Surrogate-model predictions

Formula & Space group & System & Method & Remark & Result \\
\hline
Ge & - & substitutional zinc complexed with oxygen at an interstitial site & ML-predicted HSE06 hybrid DFT & shallow levels aren't counted & E$_{CBM}$ - E(0/1-) 0.67 eV \\
HfZrO$_{4}$ & Pc & substitutional carbon impurity at the zirconium site complexed with a substitutional sodium impurity at the zirconium site, long-range-ordered alloy & estimated HSE06 hybrid DFT & shallow levels aren't counted & E$_{CBM}$ - E(1-/3-) 3.69 eV \\
m-HfO$_{2}$ & - & substitutional calcium impurity at the hafnium site complexed with a substitutional silicon impurity at the oxygen site & estimated HSE06 hybrid DFT & shallow levels aren't counted & E$_{CBM}$ - E(0/2-) 2.16 eV \\
bixbyite In2O3 & Ia-3 & Li on In's site next to Si on In's site & ML-HSE06 hybrid DFT & shallow levels aren't counted & E$_{CBM}$ - E(0/1-) 1.41 eV \\